Machine-learning estimates, not calculations

ErMg(100) (Pm-3m) covered by AuZn(111) (Pm-3m); ML-r2SCAN+rVV10; work of separation: 3.27 J/m²
silver molybdate (111) (Fd-3m) covered by Hf₅Si₃(0001) (P6₃/mcm); ML-r2SCAN+rVV10 (remark: this method failed a lab check: work of separation); work of separation: 2.48 J/m²
Pm-3m ScPt(111) on Fd-3m MgRh2O4(111); ML-r2SCAN+rVV10 (remark: this method failed a lab check: work of separation); work of separation: 4.16 J/m²
RbNdS₂(10-14) (R-3m) covered by magnesium(0001) (P6₃/mmc); ML-r2SCAN+rVV10 (remark: this method failed a lab check: work of separation); work of separation: 0.42 J/m²
copper aluminum disulfide (101) (I-42d) covered by platinum(111) (Fm-3m); ML-r2SCAN+rVV10 (remark: this method failed a lab check: work of separation); work of separation: 1.76 J/m²
sodium(110)/titanium dioxide (101) (anatase structure) stack; ML-r2SCAN+rVV10 (remark: this method failed a lab check: a work of adhesion's change between two substrates); work of separation: 1.13 J/m²
barium peroxide (001) (I4/mmm) covered by FeNi₃(110) (Pm-3m); ML-r2SCAN+rVV10 (remark: this method failed a lab check: work of separation); work of separation: 3.22 J/m²
iron rhodium (110) (Pm-3m) covered by V₃B₂(100) (P4/mbm); ML-r2SCAN+rVV10; work of separation: 4.8 J/m²
F-43m GaP(111)A on Fm-3m Na2O(111); ML-r2SCAN+rVV10; work of separation: 1.26 J/m²
Ni₃Sn₄(100) (C2/m) covered by lutetium(10-11) (P6₃/mmc); ML-r2SCAN+rVV10; work of separation: 3.57 J/m²
Pnma NaMgF3(001) on Cmcm Gd3NbO7(100); ML-r2SCAN+rVV10; work of separation: 1.48 J/m²
yttrium disilicide (11-20) (P6/mmm) covered by dirhodium phosphide (111) (Fm-3m); ML-r2SCAN+rVV10; work of separation: 2.95 J/m²
P6/mmm YB2(10-11) on P63/mmc Zr2InN(0001); ML-r2SCAN+rVV10; work of separation: 3.16 J/m²
palladium(111)/platinum silicide (011) (MnP structure) stack; ML-r2SCAN+rVV10 (remark: this method has passed no lab check, and failed one on pairs that react); work of separation: 3.69 J/m²
barium metaniobate (010) (C222₁) covered by Ti₅Te₄(100) (I4/m); ML-r2SCAN+rVV10 (remark: this method failed a lab check: work of separation); work of separation: 0.59 J/m²
Fm-3m YH2(111) on Cmcm ZrSi2(001); ML-r2SCAN+rVV10; work of separation: 1.84 J/m²
copper cadmium germanium selenide (001) (I-42m) covered by lead fluoride (110) (Fm-3m); ML-r2SCAN+rVV10; work of separation: 0.32 J/m²
Mo₃Ge(111) (Pm-3n) covered by TiAlN₂(001) (P4/mmm) [rock salt (100)]; ML-r2SCAN+rVV10; work of separation: 3.29 J/m²
P4/nmm BaHI(001) on Ibam Ba2ZnAs2(010); ML-r2SCAN+rVV10; work of separation: 0.31 J/m²
ceria(110) (Fm-3m) covered by BaB₂Se₆(001) (Cmce); ML-r2SCAN+rVV10; work of separation: 0.42 J/m²
La(111) on KBr(001) (rock salt structure); ML-r2SCAN+rVV10 (remark: this method failed a lab check: a work of adhesion's change between two substrates); work of separation: 0.44 J/m²
barium oxide (100) (Fm-3m) covered by niobium(110) (Im-3m); ML-r2SCAN+rVV10 (remark: this method failed a lab check: work of separation); work of separation: 1.38 J/m²
germanium telluride (11-20) (R3m) covered by Cr₃C(001) (Pnma); ML-r2SCAN+rVV10 (remark: this method failed a lab check: work of separation); work of separation: 2.82 J/m²
diplatinum silicide (101) (I4/mmm) covered by cobalt distannide (110) (I4/mcm); ML-r2SCAN+rVV10; work of separation: 2.05 J/m²
NbAu₂(10-11) (P6/mmm) covered by terbium arsenide (100) (Fm-3m); ML-r2SCAN+rVV10; work of separation: 2.03 J/m²
beryllium(10-10) (P6₃/mmc) covered by iridium oxide (101) (P4₂/mnm); ML-r2SCAN+rVV10; work of separation: 4.17 J/m²
Fm-3m Cu(111) on Fm-3m YB12(110); ML-r2SCAN+rVV10; work of separation: 3.25 J/m²
hafnium oxide (111) (Fm-3m) covered by cesium(100) (Im-3m); ML-r2SCAN+rVV10 (remark: this method failed a lab check: work of separation); work of separation: 0.63 J/m²
ZrIr₃(100) (Pm-3m) covered by silver subfluoride (01-11) (P-3m1); ML-r2SCAN+rVV10; work of separation: 3.06 J/m²
Ta₄AlC₃(0001) (P6₃/mmc) covered by magnesium(0001) (P6₃/mmc); ML-r2SCAN+rVV10; work of separation: 3.25 J/m²
indium monoselenide (0001) (P6₃/mmc) covered by chromium monoboride (111) (Cmcm); ML-r2SCAN+rVV10 (remark: this method failed a lab check: work of separation); work of separation: 0.64 J/m²
gallium antimonide (110) (F-43m) covered by FeAl₆(100) (Cmcm); ML-r2SCAN+rVV10 (remark: this method failed a lab check: work of separation); work of separation: 1.36 J/m²